These calculated values have been blurred a little, so none is exact.

Checked the approximate HSE06 metastable (0/-1) thermodynamic transition level above the valence band edge for a S–Cu defect pair (S_{O}–Cu_{i}) in baddeleyite-type hafnium oxide (remark: a level of S_O–Cu_i may be missing) and got about 4.49 eV.
Q: What is the approximate HSE06 metastable (+7/+6) thermodynamic transition level above the valence band edge for a N–S defect pair (N_{O}–S_{O}) in monoclinic hafnium oxide (remark: N_O–S_O(+7) has rearranged away from the named sites; N_O–S_O(+7) may not be converged; a level of N_O–S_O may be missing)? A: 2.0 eV.
The metastable (+1/0) thermodynamic transition level above the valence band edge that approximate r2SCAN assigns to Al on Zn's site next to Al on Zn's site in ZnTe (F-43m) is about 1.48 eV.
Modelling an O vacancy defect (Vac_{O}) in low quartz (silica) with approximate HSE06, one finds that the metastable (+1/0) thermodynamic transition level above the valence band edge is about 1.88 eV.
Density functional theory with approximate HSE06 puts the metastable (+2/+1) thermodynamic transition level above the valence band edge for a Cl–vacancy defect pair (Cl_{S}–Vac_{S}) in zinc-blende ZnS (F-43m, No. 216) at 0.18 eV.
Next is a Lu–S defect pair (Lu_{Hf}–S_{O}) in monoclinic hafnium oxide (P21/c, No. 14) (remark: Lu_Hf–S_O(+7) may not be converged; a level of Lu_Hf–S_O may be missing), where approximate r2SCAN puts the metastable (+7/+6) thermodynamic transition level above the valence band edge at 0.8 eV.
Here the metastable (+1/0) thermodynamic transition level above the valence band edge for a La–vacancy defect pair (La_{Sr}–Vac_{Ti}) in antiferrodistortive strontium titanate (remark: sensitive to the host's soft mode; the perfect host can distort, which the reference lacks; the host may rearrange around La_Sr–v_Ti(+1); the host may rearrange around La_Sr–v_Ti(0); La_Sr–v_Ti can rearrange into a lower defect) is given by approximate r2SCAN as about 0.5 eV.
With the approximate HSE06 functional, the metastable (0/-1) thermodynamic transition level above the valence band edge for a Ti vacancy defect (Vac_{Ti}) in rutile titanium dioxide (P42/mnm, No. 136) (remark: sensitive to the host's soft mode; the host may rearrange around v_Ti(0)) works out to 0.83 eV.
Question: For an O–O defect pair (O_{i}–O_{i}) in cubic yttrium oxide (remark: O_i–O_i(-4) is lower with its parts further apart), what is the metastable (-3/-4) thermodynamic transition level above the valence band edge in approximate r2SCAN? Answer: 1.75 eV.
We consider an O–O defect pair (O_{i}–O_{i}) in monoclinic gallium oxide, for which the approximate r2SCAN metastable (+1/0) thermodynamic transition level above the valence band edge is about 0.38 eV.
For reference, the approximate HSE06 metastable (+2/+1) thermodynamic transition level above the valence band edge for a Si–H defect pair (Si_{N}–H_{i}) in β-silicon nitride (P63/m, No. 176) is about 2.28 eV.
